# Surrogate-model predictions (not simulated directly)

MnNa2S6Tl2 in C2/m, monoclinic was studied in ML-HSE06, where its predicted band gap equals 1.28 eV.